Approximate values from a learned model for real and hypothetical materials

| Crystal | Space group | Theory | Imaginary relative permittivity (2nk) at 633 nm |
|---|---|---|---|
| ScIn | P4/mmm, No. 123 | ML-r2SCAN | 15.7 |